formula	space group	functional	estimated band gap Eg [eV]
SrTe3O8	C2/c	ML-DFT-r2SCAN	3.03